Estimates for ideal, clean interfaces

estimated r2SCAN+rVV10 predicts that P63/mcm Zr5Ge3(0001) on P63/mcm Zr5Si3(0001) has a W<sub>sep</sub> of 4.17 J m⁻².